Estimates from a network trained on simulations for real and hypothetical materials (not first-principles results)

When Hf and Pr on each other's sites in Pr2Hf2O7 [Fd-3m] (charge: 0) is calculated with ML-DFT (r2SCAN), the antisite pair formation energy (nearby sites) is 2.08 eV.
We ran ML-HSE06+SOC on GaP/Cd0.125Mg0.875S on GaAs(110) (remark: this method failed a lab check) and found that its band offset VBM(GaP) − VBM(Cd0.125Mg0.875S) is 2.07 eV.